compound; symmetry; system; method; remark; result
Sr9La2Ag4S14; C2/m, no. 12; Fe-on-Ag substitution (FeAg); ML-r²SCAN with HSE06 band edges; further charges may be stable; ε(+/0) − Ev 1.66 eV
Al0.51Hf0.49O0.7N0.7 glass; -; -; ML-r²SCAN+rVV10; a learned potential made the glass; mass density 7.02 g/cm³
H9Sn3N; I4/m, no. 87; -; ML-r²SCAN+rVV10; -; average electron effective mass 0.47 mₑ
(010)-oriented SiNH surface; Pmn21, no. 31; from the bulk band edges; ML-r2SCAN meta-GGA; -; ionization potential (IP) 5.79 eV
Ba6Tl3InSn6O21; Cmcm, no. 63; -; ML-r2SCAN meta-GGA; -; effective mass (holes) 1.98 mₑ
Al0.55La0.31Hf0.07Y0.07O1.06N0.32 glass; -; -; ML-r2SCAN meta-GGA; a learned potential made the glass; static dielectric constant 16.4
(010)-oriented OsCl4 surface; Pbca, no. 61; from the bulk band edges; ML-r²SCAN+rVV10; -; ionization potential (IP) 6.69 eV
Hg0.3125Zn0.375Cd0.3125S/AlAs1−xPx (x = 0.3125) interface, coherently strained to (001)-oriented Si0.25Ge0.75; -; -; ML-HSE06 + spin-orbit coupling; this method failed a lab check; band offset VBM(Hg0.3125Zn0.375Cd0.3125S) − VBM(AlAs0.6875P0.3125) -0.60 eV
fcc Cu; -; isolated Mn solute atom; ML-r2SCAN meta-GGA; -; solution energy relative to the elemental solute 0.16 eV
C21H15NO8; P1, no. 1; -; ML-HSE06 hybrid DFT; -; ε∞ 2.92
Au2HfS3; R3; -; ML-r²SCAN+rVV10; -; incompressibility 59 GPa
i-MAX Lu2Mo4Ga3C3; -; -; ML-r2SCAN meta-GGA; -; predicted bandgap 0.00 eV
TiV3FeC57; I-43m; -; ML-r2SCAN meta-GGA; -; incompressibility 243 GPa
Sm2NiTiO6; P21/c, no. 14; -; ML-r²SCAN+U; -; static dielectric constant κ 23.0
In0.5625Ga0.4375As/In0.625Al0.125Ga0.25As on AlSb(001); -; -; ML-HSE06 + spin-orbit coupling; this method failed a lab check; band offset VBM(In0.5625Ga0.4375As) − VBM(In0.625Al0.125Ga0.25As) 0.09 eV
GaSb/In0.25Al0.25Ga0.5As on In0.875Al0.125As(001); -; -; ML-HSE06 + spin-orbit coupling; this method failed a lab check; band offset CBM(In0.25Al0.25Ga0.5As) − CBM(GaSb) -0.55 eV